Surrogate-model predictions

surrogate r2SCAN+rVV10 predicts that I4/mcm W5Si3(101) on C2/m Nb6C5(11-1) has a work of separation W_sep of 5 J/m².
surrogate r2SCAN+rVV10 gives P4/nmm CuMnAs(100) on P6/mmm YCo5(0001) a work of separation W_sep of 3.4 J/m².